Estimates, from a fitted model

Columns: ML-estimated dielectric constant; ML-estimated bulk modulus B [GPa]; ML-estimated band gap [eV]
La2FeMoO6 (lanthanum iron molybdenum oxide), 23.3, 140, 0.33
Sr3Al6H2O13, 9.3, 100, 6.22
TbZrTaO6 (terbium zirconium tantalum oxide), 26.6, 160, 4.30
Ta2Cu4O9 (tantalum copper oxide), 14.9, 110, 2.37
NiNH15O11, 5.1, 23, 4.03
MnO6Sr2Te, 14.8, 140, 2.88
Li3.02Cu0.1PO4, 5.8, 66, 4.42
MnPr2ZnO6 (manganese praseodymium zinc oxide), 22.5, 170, 2.02
SrSnGe3O9, 8.7, 100, 4.64
Sc0.9Mn2NbFe0.1O6, 23.5, 160, 2.29
K6MnCl8 (potassium manganese chloride) (Fm-3m), 5.4, 20, 5.53
CdGa0.8In1.2S4, 9.5, 43, 2.97
Tm2W2S2O13, 11.1, 61, 3.87
OCl, 3.40, 6.7, 4.73
Y3Ta3Si2C3O22, 11.9, 140, 4.96
Ca9Ge2Li18O14, 13.9, 71, 2.97
Ba1.92Ce0.04Nd0.04MgSi0.06Ge1.94O7, 8.8, 80, 5.22
Sr5Ta3.37Nb0.63Se15, 31.9, 45, 1.13
NbBS4 (I41/amd), 12.4, 77, 2.00
DyTiNbO6 (dysprosium titanium niobium oxide) (Pbcn), 25.8, 150, 3.56
CaLaSbSeO8, 11.8, 100, 4.15
CdSr(RuO3)2, 21.5, 170, 0.25
CoCsCu2O4 (cobalt cesium copper oxide), 9.3, 50, 1.34
CaYMgNbO6, 20.8, 150, 4.12
SZn5O8, 9.3, 100, 4.63
Ni2MgWO6 (nickel magnesium tungsten oxide) (I4/m), 13.2, 170, 2.80
YbIrO3 (ytterbium iridium oxide), 15.5, 210, 1.34
Al6Sn8Se11S6, 23.6, 32, 1.73
Be2EuP2 (beryllium europium phosphide), 14.4, 71, 0.97
Be0.6Mg0.4O (beryllium magnesium oxide) (Fm-3m), 9.4, 190, 8.95
Ti0.125Ge0.125Zr0.25Hf0.25Sn0.25O2, 25.0, 190, 3.74
Fe2PtF6 (iron platinum fluoride), 6.5, 90, 3.31